Approximate values: calculated results with some random noise added.

The entry for an aluminum–oxygen divacancy in corundum (aluminum oxide) (remark: v_Al can rearrange into a lower defect) records the approximate PBE0 pair binding energy (energy released on pairing) for v(Al)^{3-} + v(O)^{2+} -> (v(Al)–v(O))^{-} as about 3.4 eV.
Evaluating the metastable E(2+/+) - E_VBM for a complex of a nitrogen atom occupying an oxygen lattice site and a hydrogen interstitial in IGZO (P2/m, ordered alloy structure) with approximate DFT-HSE06 gives 0.58 eV.
Note that the approximate r2SCAN+rVV10 with HSE06 band edges hole barrier from Sr3Sn2O7 into AgCl for a Sr3Sn2O7(100) [Cmcm]/AgCl(100) [Fm-3m] heterostructure is about -0.93 eV.
Method: approximate r2SCAN with HSE06 band edges; property: n-type Schottky barrier height; structure: the GaAs(001)/YPd3 interface (remark: this method failed its lab check); value: about 1.0 eV.
Going by approximate r2SCAN (Ansatz, unrelaxed, k points: 2), the impurity segregation energy from the bulk for P_Si in the film at the a-Ti0.50Si0.50/Si interface (sample 8, site 13, neighbors: 6 Ti, 1 Si) should be -1.30 eV.
If you need the impurity segregation energy from the bulk for substitutional S on Ge site 3 (4 Ti and 3 Si neighbors) in the amorphous Ti0.50(Si,Ge)0.50 contact film on Si0.5Ge0.5 (wide sample 3), approximate r2SCAN (VASP, unrelaxed) gives about -1.53 eV.
Using approximate HSE06+SOC, we find that the ΔΦBn for a substitutional boron impurity at the amorphous-Zr0.50Si0.50-on-Si contact (sample 2, atomic plane 2, Si site 2, first shell of 1 Zr and 4 Si) is 0.50 eV.
The entry for HfSiO4 covered by crystalline Ir, interfacial oxygen 7 nm⁻² (remark: a learned potential made the glass) records the approximate DFT-r2SCAN unrelaxed Wad as about 1.48 J m⁻².
Note on a Σ19(331) grain boundary in Ir with N in hole 1: grain boundary segregation energy per defect with approximate DFT-r2SCAN is about -1.73 eV.
For the hole barrier from HgCdO2 into MgF2 of C2/m HgCdO2(11-1) on P42/mnm MgF2(100), approximate r2SCAN+rVV10 with HSE06 band edges yields about 4.11 eV.
Note that the approximate DFT-r2SCAN energy of the Ga-site substitutional defect in the fourth atomic layer on the GaAs side, relative to the primary interface site for the Fe-on-Ga or Fe-on-In substitutional defect at the interface of In0.5Ga0.5P on (001) GaAs (impurity sheet density 1.56×10¹⁴ cm⁻²) is 0.19 eV.
The approximate DFT-HSE06 result for the metastable E_CBM - E(−/2−) of a complex of a fluorine interstitial and a fluorine interstitial in 4H-silicon carbide (P63mc) is 1.0 eV.
Checked the approximate DFT-HSE06 segregation energy from bulk Ge for selenium substituted for germanium or silicon at the interface of Ge grown on Si(001) (impurity sheet density 1.69×10¹⁴ cm⁻²) and got -0.1 eV.
The approximate DFT-r2SCAN number for the relative energy of an interstitial in the bulk of Si0.75Ge0.25 (main interface site as zero) of Mg substituting for Ge or Si at the Si0.75Ge0.25/Si(110) heterointerface (impurity sheet density 1.19×10¹⁴ cm⁻²) (remark: another sort of site lies lower; the alloy is an ordered stand-in) is about -0.10 eV.
The table lists the approximate r2SCAN+rVV10 with HSE06 band edges hole barrier from Te into Sr2GeSe4 for P3121 Te(10-10) on Ama2 Sr2GeSe4(100) as about 1.01 eV.
[approximate DFT-HSE06] The metastable E_CBM - E(0/−) for a complex of a lutetium atom occupying a hafnium lattice site and an yttrium atom occupying a hafnium lattice site in m-hafnia is 4.2 eV.
For the tin impurity replacing the silicon atom at site 2 (surrounded by 4 Si) in atomic layer 4 of sample 3 of an amorphous Ti0.33(Si,Ge)0.67 contact to Si0.5Ge0.5, we find the approximate r2SCAN (VASP, relaxed, k points: 4, spin orbit: False) ΔΦBn to be -0.01 eV.
What does approximate DFT-r2SCAN give for the E(3+/2+) - E_VBM of Cl on C's site next to vanadium (V, which isn't a vacancy) on Si's site in 4H-SiC (P63mc)? 0.41 eV.
